Estimates, from a fitted model

For each compound: ML-estimated mean atomic volume [Å³]; ML-estimated volume modulus [GPa]
RbAg2SbTe4: 33 23.4
Rb4CaMg3F12: 14.7 62
Ag6SbPC6O4: 16.0 37.8
PbMg(VO4)2: 13.1 84
Sn4I6O: 35 18.6
InTeF: 24 31.3
Zr3ScBr3: 24 49.2
BaFe3(PO4)3: 12.5 96